Surrogate-model predictions

Task: estimate the ML-estimated r²SCAN+rVV10 result for trigonal GeO2(10-10) with a Ti3AlN(111) overlayer (remark: this method failed a lab check: work of separation).
Answer: work of separation 3.96 J/m²

Task: estimate the ML-estimated r²SCAN+rVV10 result for WC(10-10) with a CuAl(11-2) overlayer.
Answer: work of separation 3.12 J/m²

Task: estimate the ML-estimated r²SCAN+rVV10 result for Ni3Si(111) with a PtCoO2(0001) overlayer.
Answer: work of separation 5.43 J/m²

Task: estimate the ML-estimated r²SCAN+rVV10 result for Ba2ZnSb2(110) with a RbHoO2(10-14) overlayer.
Answer: work of separation 0.6 J/m²

Q: What does ML-estimated r²SCAN+rVV10 give for KInTe2(110) with a cubic GeTe(110) overlayer?
A: The work of separation is 0.66 J/m².

Q: What does ML-estimated r²SCAN+rVV10 give for I41/amd Mo2N(001) on Fm-3m ScSe(100)?
A: The work of separation is 1.73 J/m².

Q: What does ML-estimated r²SCAN+rVV10 give for CaCd2As2(10-11) with a KNdTe2(10-11) overlayer?
A: The work of separation is 0.52 J/m².

Task: estimate the ML-estimated r²SCAN+rVV10 result for Fm-3m Ac(100) on I41/amd LuPO4(110) (remark: this method failed a lab check: work of separation).
Answer: work of separation 0.88 J/m²

Q: What does ML-estimated r²SCAN+rVV10 give for GaS(0001) with a Mg(0001) overlayer (remark: this method failed a lab check: work of separation)?
A: The work of separation is 0.27 J/m².

Task: estimate the ML-estimated r²SCAN+rVV10 result for MnIr(110) with an IrO2(100) overlayer.
Answer: work of separation 3.86 J/m²

Task: estimate the ML-estimated r²SCAN+rVV10 result for c-BN(110) with a LaGa2(10-11) overlayer (remark: this method failed a lab check: work of separation).
Answer: work of separation 1.04 J/m²

Q: What does ML-estimated r²SCAN+rVV10 give for AlB2(10-12) with a LaS(100) overlayer?
A: The work of separation is 1.9 J/m².